# Surrogate-model predictions (not first-principles results)

rhombohedral magnesium gallium chromium sulfide (Mg2Ga3CrS8) (R-3m), (11-20) surface plane by ML-r²SCAN => valence band maximum below the vacuum level 6.02 eV
HgGaAlSiN4 (P-421m), (102) surface by ML-r²SCAN => valence band maximum below the vacuum level 5.48 eV
orthorhombic Li4Cu2AlSn2BPo10 (P2221), (310) surface plane by ML-r²SCAN => valence band maximum below the vacuum level 4.73 eV
orthorhombic bismuth tin oxide (Bi2SnO5) (Pnma), (101) surface plane by ML-r²SCAN => valence band maximum below the vacuum level 5.26 eV
monoclinic lithium zinc chloride (LiZnCl3) (C2/m), (22-1) surface plane by ML-r²SCAN+rVV10 => valence band maximum below the vacuum level 7.81 eV
orthorhombic TlSeBr (Pnma), (101) surface plane by ML-r²SCAN+rVV10 => valence band maximum below the vacuum level 5.57 eV
orthorhombic K2GeSe3 (Pnma), (010) surface plane by ML-r²SCAN => valence band maximum below the vacuum level 4.17 eV
orthorhombic manganese cadmium selenide (MnCdSe2) (Pmn21), (110) surface plane by ML-r²SCAN+rVV10 => valence band maximum below the vacuum level 5.95 eV
rhombohedral Sc2OF4 (R-3m), (10-17) surface plane by ML-r²SCAN+rVV10 => valence band maximum below the vacuum level 8.07 eV
RbBaCuSiSe4 (I-4), (100) surface by ML-r²SCAN => valence band maximum below the vacuum level 4.69 eV
rhombohedral potassium copper phosphide (K3Cu3P2) (R-3m), (0001) surface plane by ML-r²SCAN+rVV10 => valence band maximum below the vacuum level 2.02 eV
C6H5ClN2O (P21/c), (001) surface by ML-r²SCAN => valence band maximum below the vacuum level 5.95 eV
triclinic rubidium molybdenum oxide (Rb2Mo2O7) (P-1), (001) surface plane by ML-r²SCAN => valence band maximum below the vacuum level 6.65 eV
LiMg2GaSe4 (I-42m), (100) surface by ML-r²SCAN => valence band maximum below the vacuum level 6.32 eV
VSI (P21/m), (001) surface by ML-r²SCAN+rVV10 => valence band maximum below the vacuum level 5.48 eV
cubic silver tantalum oxide (Ag3TaO4) (P-43m), (100) surface plane by ML-r²SCAN => valence band maximum below the vacuum level 5.48 eV
orthorhombic LiCaCdGaSe4 (Imma), (110) surface plane by ML-r²SCAN => valence band maximum below the vacuum level 5.51 eV
orthorhombic zirconium tin oxide (ZrSnO4) (Cmmm), (010) surface plane by ML-r²SCAN => valence band maximum below the vacuum level 7.56 eV
tetragonal lithium zinc indium sulfide (LiZn2InS4) (I-42m), (001) surface plane by ML-r²SCAN+rVV10 => valence band maximum below the vacuum level 6.05 eV
Th3P4-type Th3Sb4, (110) surface plane by ML-r²SCAN+rVV10 => valence band maximum below the vacuum level 4.53 eV
Cs2Se2S (Pmn21), (120) surface by ML-r²SCAN+rVV10 => valence band maximum below the vacuum level 3.64 eV
orthorhombic rubidium beryllium tin oxide (Rb2BeSnO4) (Fddd), (001) surface plane by ML-r²SCAN+rVV10 => valence band maximum below the vacuum level 4.60 eV
orthorhombic silver cadmium fluoride (Ag2CdF4) (Pbam), (010) surface plane by ML-r²SCAN => valence band maximum below the vacuum level 6.50 eV
cubic cobalt oxide (CoO) (Fm-3m), (110) surface plane by ML-r²SCAN+U+rVV10 => valence band maximum below the vacuum level 4.86 eV
orthorhombic MgSiP2 (Pna21), (310) surface plane by ML-r²SCAN+rVV10 => valence band maximum below the vacuum level 5.43 eV
orthorhombic Ga2SiO5 (Cmcm), (131) surface plane by ML-r²SCAN => valence band maximum below the vacuum level 7.46 eV
orthorhombic Pb2Sb2S5 (Pnma), (100) surface plane by ML-r²SCAN => valence band maximum below the vacuum level 5.40 eV
tetragonal CeMgSbN (P4/nmm), (100) surface plane by ML-r²SCAN => valence band maximum below the vacuum level 3.72 eV
rhombohedral NbW2SeS4Cl (R3m), (10-11) surface plane by ML-r²SCAN+rVV10 => valence band maximum below the vacuum level 5.13 eV
orthorhombic Pb3O2S (Cmcm), (110) surface plane by ML-r²SCAN => valence band maximum below the vacuum level 4.54 eV
cubic magnesium ruthenium oxide (Mg2RuO4) (Fd-3m), (100) surface plane by ML-r²SCAN => valence band maximum below the vacuum level 5.14 eV
orthorhombic Be2AlPO2 (Cmc21), (100) surface plane by ML-r²SCAN => valence band maximum below the vacuum level 5.74 eV